Surrogate-model predictions (not calculations)

Compound; Space group; Theory; Second-order elastic constant C33 [GPa]
YNi2Sn5; Immm, orthorhombic; ML-r2SCAN meta-GGA; 123